Estimates for ideal, clean interfaces

Within estimated r2SCAN+rVV10, Er(101̄1) (P6₃/mmc) deposited on SrSn(010) (Cmcm) is found to have a work of interfacial separation of 1.22 J/m^2.